# ML estimates for possibly hypothetical materials (not simulated directly)

Task: estimate the ML-r2SCAN result for Ge₂MnSc [Pbam].
Answer: modulus of elasticity in shear 69 GPa

Q: What does ML-r²SCAN+rVV10 with HSE06 band edges give for F4̄3m SiGe(110) deposited on P6₃mc beryllium oxide (101̄0)?
A: The valence-band edge of SiGe above that of BeO is 4.51 eV.

Q: What does ML-r2SCAN give for Ba₂Cu₃PdSb₄ [P4̄m2]?
A: The B0 is 66 GPa.

Q: What does ML-HSE06 give for the (10-2) surface of CsTb(SO4)2 [P21/c] (from the bulk band edges) (remark: 4f levels left out)?
A: The E_vac − E_VBM is 8.45 eV.